Surrogate-model predictions

{"formula": "bixbyite In2O3", "sg": "Ia-3", "case": "As on O's site next to interstitial K", "xc": "ML-HSE06 hybrid DFT", "pairing energy for (As_O–K_i)^•••••• from As_O^••••• + K_i^• (positive = bound) [eV]": -1.38}
{"formula": "cuprite red copper oxide", "case": "(Ga_O–In_Cu) defect complex", "xc": "ML-predicted HSE06 hybrid DFT", "pairing energy for Fermi level at the valence band maximum (positive = bound) [eV]": -0.59}
{"formula": "4H-carborundum", "sg": "P63mc, No. 186", "case": "(P_C–V_C) defect complex", "xc": "ML-estimated HSE06 hybrid DFT", "pairing energy for (P_C–V_C)^× from P_C^• + V_C′ (positive = bound) [eV]": 1.39}
{"formula": "h-boron nitride", "case": "(C_N–F_N) defect complex", "xc": "ML-HSE06 hybrid DFT", "pairing energy for (C_N–F_N)^× from C_N′ + F_N^• (positive = bound) [eV]": 1.82}
{"formula": "HfZrO4 (hafnium zirconate)", "sg": "Pc, No. 7", "case": "(Be_Hf–Ta_Hf) defect complex, modeled as an ordered alloy", "xc": "ML-estimated HSE06 hybrid DFT", "pairing energy for Fermi level in the middle of the gap (positive = bound) [eV]": 0.58}
{"formula": "Si (elemental silicon)", "case": "(Ni_i–O_i) defect complex", "xc": "estimated HSE06 hybrid DFT", "pairing energy for Fermi level at the conduction band minimum (positive = bound) [eV]": 0.36}
{"formula": "β-gallium sesquioxide", "sg": "C2/m, No. 12", "case": "(Ti_Ga–C_i) defect complex", "xc": "ML-predicted HSE06 hybrid DFT", "pairing energy for (Ti_Ga–C_i)^• from Ti_Ga^• + C_i^× (positive = bound) [eV]": 0.34}
{"formula": "GaSb (gallium(III) antimonide)", "case": "(Mg_Ga–Mg_Ga) defect complex", "xc": "ML-HSE06 hybrid DFT", "pairing energy for neutral defects (positive = bound) [eV]": -0.24}
{"formula": "alpha-aluminum(III) oxide", "sg": "R-3c, No. 167", "case": "(Zr_Al–Cr_i) defect complex", "xc": "surrogate HSE06 hybrid DFT", "pairing energy for neutral defects (positive = bound) [eV]": 1.34}
{"formula": "baddeleyite-type hafnium(IV) oxide", "case": "(Be_Hf–Sn_Hf) defect complex", "xc": "surrogate HSE06 hybrid DFT", "pairing energy for (Be_Hf–Sn_Hf)′′′′ from Be_Hf′′ + Sn_Hf′′ (positive = bound) [eV]": -0.16}
{"formula": "bromellite (beryllium monoxide)", "case": "(Sb_Be–Zn_Be) defect complex", "xc": "surrogate HSE06 hybrid DFT", "pairing energy for neutral defects (positive = bound) [eV]": 0.33}
{"formula": "monoclinic zirconium(IV) oxide", "case": "(Sn_Zr–O_i) defect complex", "xc": "estimated HSE06 hybrid DFT", "pairing energy for neutral defects (positive = bound) [eV]": -0.01}
{"formula": "rutile germanium(IV) oxide", "sg": "P42/mnm, No. 136", "case": "(Sb_Ge–Na_i) defect complex", "xc": "ML-predicted HSE06 hybrid DFT", "pairing energy for (Sb_Ge–Na_i)^•• from Sb_Ge^• + Na_i^• (positive = bound) [eV]": -0.36}
{"formula": "rutile TiO2", "sg": "P42/mnm", "case": "Mn on Ti's site next to interstitial N", "xc": "surrogate HSE06 hybrid DFT", "pairing energy for (Mn_Ti–N_i)^•••• from Mn_Ti^• + N_i^••• (positive = bound) [eV]": 0.16}
{"formula": "2H-tungsten(IV) selenide", "sg": "P63/mmc, No. 194", "case": "(Mo_W–Na_W) defect complex", "xc": "surrogate HSE06 hybrid DFT", "pairing energy for (Mo_W–Na_W)′′′′ from Mo_W^× + Na_W′′′′ (positive = bound) [eV]": -0.11}
{"formula": "cubic yttrium sesquioxide", "case": "(C_O–Zn_Y) defect complex", "xc": "estimated HSE06 hybrid DFT", "pairing energy for (C_O–Zn_Y)^• from C_O^•• + Zn_Y′ (positive = bound) [eV]": 2.64}
{"formula": "rutile tin(IV) oxide", "sg": "P42/mnm, No. 136", "case": "(La_Sn–Mn_i) defect complex", "xc": "ML-estimated HSE06 hybrid DFT", "pairing energy for (La_Sn–Mn_i)^× from La_Sn′ + Mn_i^• (positive = bound) [eV]": 0.87}
{"formula": "AlN (aluminium nitride)", "case": "(Hf_Al–Be_i) defect complex", "xc": "ML-HSE06 hybrid DFT", "pairing energy for (Hf_Al–Be_i)^••• from Hf_Al^• + Be_i^•• (positive = bound) [eV]": -1.05}
{"formula": "zinc-blende GaAs", "sg": "F-43m", "case": "Si on Ga's site next to interstitial O", "xc": "estimated HSE06 hybrid DFT", "pairing energy for neutral defects (positive = bound) [eV]": 0.32}
{"formula": "alpha-quartz SiO2", "sg": "P3221", "case": "As on O's site next to Ge on Si's site", "xc": "estimated HSE06 hybrid DFT", "pairing energy for Fermi level in the middle of the gap (positive = bound) [eV]": 0.78}
{"formula": "wurtzite GaN", "sg": "P63mc", "case": "Mn on Ga's site next to Sr on Ga's site", "xc": "ML-HSE06 hybrid DFT", "pairing energy for (Mn_Ga–Sr_Ga)^× from Mn_Ga^• + Sr_Ga′ (positive = bound) [eV]": 0.91}
{"formula": "diamond (carbon)", "case": "(Mg_C–N_i) defect complex", "xc": "ML-estimated HSE06 hybrid DFT", "pairing energy for (Mg_C–N_i)^× from Mg_C^× + N_i^× (positive = bound) [eV]": 4.26}
{"formula": "beta-Si3N4", "sg": "P63/m", "case": "Ag on Si's site next to Al on Si's site", "xc": "estimated HSE06 hybrid DFT", "pairing energy for (Ag_Si–Al_Si)′ from Ag_Si^× + Al_Si′ (positive = bound) [eV]": 0.27}
{"formula": "zinc-blende SiGe", "sg": "F-43m, No. 216", "case": "(F_Ge–H_i) defect complex, modeled as an ordered alloy", "xc": "surrogate HSE06 hybrid DFT", "pairing energy for neutral defects (positive = bound) [eV]": 2.61}
{"formula": "HfSiO4", "sg": "I41/amd", "case": "Ga on Si's site next to interstitial F", "xc": "ML-HSE06 hybrid DFT", "pairing energy for Fermi level at the conduction band minimum (positive = bound) [eV]": -0.19}
{"formula": "Si2N2O (disilicon dinitride oxide)", "sg": "Cmc21, No. 36", "case": "(Ca_Si–Te_O) defect complex", "xc": "estimated HSE06 hybrid DFT", "pairing energy for (Ca_Si–Te_O)^••• from Ca_Si^• + Te_O^•• (positive = bound) [eV]": 4.3}
{"formula": "rhombohedral lanthanum aluminium oxide", "case": "(Hf_La–Mn_i) defect complex", "xc": "ML-HSE06 hybrid DFT", "pairing energy for (Hf_La–Mn_i)^••• from Hf_La^• + Mn_i^•• (positive = bound) [eV]": 0.3}
{"formula": "GaP (gallium monophosphide)", "case": "(In_Ga–Y_Ga) defect complex", "xc": "ML-predicted HSE06 hybrid DFT", "pairing energy for neutral defects (positive = bound) [eV]": -0.02}